All values below are estimates from a machine-learned model of what the named method would give, not calculations or measurements. Some random noise has been added.

ML-HSE06 predicts the pair binding energy (energy of the isolated neutral defects minus that of the neutral pair) for Fe occupying one Si site immediately neighbouring Zr on the Si sublattice in SiGe to be about 0.8 eV.
Result for a dopant-vacancy complex of composition Sb3V in Ge (Fd-3m) with an extra Ta atom between lattice sites attached (remark: all defects neutral), ML-HSE06 level, incremental interstitial binding energy: about 1.7 eV.
What does ML-HSE06 give for the pair stabilization energy (energy saved by combining two neutral defects into a neutral complex) of Mg on the Si sublattice as a nearest neighbour of one vanadium atom in place of a host Ge atom in SiGe, ordered as zinc blende (the real alloy is random)? 1.8 eV.
Evaluating the neutral binding energy (referenced to the two isolated neutral defects, positive if pairing is favoured) for SiGe, ordered as zinc blende (the real alloy is random) with the P_Ge substitutional defect sitting right next to O substituting for Si with ML-HSE06 gives 1.3 eV.
In ML-HSE06, the overall cluster binding energy (all species neutral, positive when more stable than the fully separated parts) associated with the vacancy-dopant cluster TeSe2V in Si is about 8.40 eV.
With the ML-HSE06 functional, the pair binding energy (energy of the isolated neutral defects minus that of the neutral pair) for the Au-on-Si substitution and N on a host lattice site side by side in Si (Fd-3m) works out to 1.8 eV.
For interstitial Ta adjacent to interstitial Cu in germanium, the binding energy (drop in energy from two distant neutral defects to one neutral pair) at the ML-HSE06 level of theory is about 0.7 eV.
The ML-HSE06 value of the pairwise binding energy for a complex of one Ru atom in an interstitial position and F substituting for Ge at nearest-neighbour separation in SiGe, ordered as zinc blende (the real alloy is random) (remark: all defects neutral) is 2.5 eV.
The pair binding strength (energy by which the neutral pair lies below its separate neutral constituents) obtained with ML-HSE06 for SiGe, ordered as zinc blende (the real alloy is random) with the Co interstitial sitting right next to one Mg atom in place of a host Ge atom is about 2.2 eV.
With the ML-HSE06 functional, the total association energy (energy released when the vacancy and all dopants come together, all species neutral) for a vacant site bordered by two In and two N in substitutional positions in germanium works out to 4.9 eV.
Next is interstitial Au next to the Li_i defect in SiGe, ordered as zinc blende (the real alloy is random), where ML-HSE06 puts the neutral complex binding energy at about 0.72 eV.
Modelling a monovacancy with four Be substituted in its first shell in Si with ML-HSE06, one finds that the total association energy (energy released when the vacancy and all dopants come together, all species neutral) is 5.73 eV.
